Estimates for ideal, clean interfaces

## cubic FeNi3(111) covered by tetragonal TaAs(001)
estimated r²SCAN+rVV10 results
ideal work of separation (W_sep): 4.7 J m⁻²

## hexagonal MoTe2(0001) covered by orthorhombic CrB4(001)
estimated r²SCAN+rVV10 results
remark: this method failed a lab check: work of separation
ideal work of separation (W_sep): 0.9 J m⁻²

## orthorhombic Pd2B(010) covered by trigonal Ta2N(10-10)
estimated r²SCAN+rVV10 results
ideal work of separation (W_sep): 3.2 J m⁻²

## tetragonal CoPt(100) covered by cubic NdPt2(110)
estimated r²SCAN+rVV10 results
ideal work of separation (W_sep): 4.2 J m⁻²

## hexagonal Ru2B3(10-11) covered by tetragonal TaMoN(001)
estimated r²SCAN+rVV10 results
ideal work of separation (W_sep): 2.3 J m⁻²

## orthorhombic Pt2Ge3(001) covered by hexagonal Ti3Se4(11-20)
estimated r²SCAN+rVV10 results
ideal work of separation (W_sep): 1 J m⁻²

## orthorhombic KCuO2(010) covered by cubic Ti3AlC(100)
estimated r²SCAN+rVV10 results
remark: this method failed a lab check: work of separation
ideal work of separation (W_sep): 0.5 J m⁻²

## cubic Bi2Ir2O7(110) covered by cubic HfMo2(110)
estimated r²SCAN+rVV10 results
ideal work of separation (W_sep): 4.9 J m⁻²

## tetragonal Zr2Si(101) covered by tetragonal TaP(001)
estimated r²SCAN+rVV10 results
ideal work of separation (W_sep): 4.4 J m⁻²

## P63/mmc Ru(10-10) on Fm-3m Co2FeAl(100)
estimated r²SCAN+rVV10 results
ideal work of separation (W_sep): 5 J m⁻²

## cubic MgSe(100) covered by cubic TiRe(110)
estimated r²SCAN+rVV10 results
remark: this method failed a lab check: work of separation
ideal work of separation (W_sep): 1.8 J m⁻²

## Pm-3m Ti3AlN(110) on Im-3m K(100)
estimated r²SCAN+rVV10 results
ideal work of separation (W_sep): 0.8 J m⁻²

## cubic BeS(110) covered by SiO2(110) [I-42d]
estimated r²SCAN+rVV10 results
ideal work of separation (W_sep): 1.3 J m⁻²

## monoclinic MgWO4(010) covered by hexagonal La(0001)
estimated r²SCAN+rVV10 results
remark: this method failed a lab check: work of separation
ideal work of separation (W_sep): 1.2 J m⁻²

## orthorhombic BaCl2(100) covered by cubic Nb(100)
estimated r²SCAN+rVV10 results
remark: this method failed a lab check: work of separation
ideal work of separation (W_sep): 0.8 J m⁻²

## cubic Ta(110) covered by orthorhombic ScGe(001)
estimated r²SCAN+rVV10 results
ideal work of separation (W_sep): 3.1 J m⁻²